Machine-learning estimates (not simulated directly)

ML-PBEsol run on Co2FeSc8 (space group C2/m) finished: resistivity at 300 K = 154 μΩ cm
ML-HSE06 run on CrNaO6Se2 (space group P3) finished: electronic permittivity = 3.31
ML-r2SCAN with HSE06's shift run on non-crystalline Ti0.78Te0.16Mg0.06O1.94 (remark: a learned potential made the glass; this method failed a lab check) finished: estimated Tauc gap = 3.80 eV
ML-HSE06 + SOC run on InxAl1−xP (x = 0.6875)/Hg0.3125Zn0.3125Mg0.375Se interface, pseudomorphic on InP(001) (remark: this method failed a lab check) finished: hole barrier from the first layer into the second = 0.33 eV
ML-r2SCAN+rVV10 with HSE06 band edges run on K(100)/c-BN(111)B interface, fit 2 (remark: this method failed a lab check) finished: electron barrier = 3.10 eV
ML-r2SCAN run on (100)-oriented AuGaIn2Mg3 surface (space group P21/m) finished: surface energy = 0.64 J/m²
ML-r2SCAN run on aluminum containing dissolved lanthanum at 500 kelvin finished: free energy of segregation to grain boundaries = -1.82 eV
ML-r2SCAN+rVV10 run on PtGe2(110) on MgSc2S4(100) (remark: this method failed a lab check) finished: work of separation = 0.87 J/m²